Estimates from a network trained on simulations for real and hypothetical materials (not calculations).

| formula | symmetry | functional | effective mass of holes [m_0] |
|---|---|---|---|
| BeF2 | P-1 | ML-r2SCAN+rVV10 | 10 |